Estimates, from a fitted model

# ML-estimated formation enthalpy [eV atom⁻¹]; ML-estimated melting point [K]; ML-estimated total thermal conductivity [W/(m K)]
CoPd5, -0.03 1559 63
VH3, -0.06 991 26
Nb7Fe6, -0.09 1728 8
Ca2CoSbO6, -2.4 1954 3.3
EuBr2, -2.4 1044 1.0
GaBMo, -0.36 1813 27
ReH4AsO4, -1.0 566 2.1
In2WO6, -2.0 1892 10
CaPrAlSO7, -3.0 1540 1.9
Ag17Si4, 0.04 983 47
CsGaO2, -2.1 1634 3.1
KReSe4, -0.55 868 1.3
C6S6, 0.37 217 7.1
Li2SeO3, -1.8 904 2.0
CoI3, -0.26 564 1.1
Ir3Pb, 0.12 1728 12